## Ba4BiPO (space group I4mm)
ML-r2SCAN+SOC results
spin-splitting coefficient α for conduction electrons: 0.118 eV Å

## LiPbRhF₆ (space group P3̄1c, no. 163)
ML-r2SCAN+SOC results
spin-splitting coefficient α for conduction electrons: 0.000 eV Å

## Rb2Ca3ThSnSe7 (space group P-1)
ML-r2SCAN+SOC results
spin-splitting coefficient α for conduction electrons: 0.000 eV Å

## B₂₄H₂₄N₆O₈S₂Zn (space group P1̄, no. 2)
ML-r2SCAN+SOC results
spin-splitting coefficient α for conduction electrons: 0.000 eV Å